formula	space group	theory	result
non-crystalline Se₅₁Ga₁₃Si₃₆	-	an ML model of a learned potential	density ρ 3.62 g/cm^3
SnGa	I-42d	ML-PBEsol	formation energy from the elements 0.08 eV atom⁻¹